Machine-learning estimates, not calculations

ML-HSE06 gives the Be_Ge-Na_i pair in diamond-cubic Ge a binding energy (positive if they attract) (between neutral defects) of 1.39 eV.